Surrogate-model predictions

ML-estimated HSE06 predicts that the 1NN complex of the Cr_i defect with one Lu atom in place of a host Hf atom in monoclinic HfO2 has a binding energy, neutral complex from neutral partners of 3.72 eV.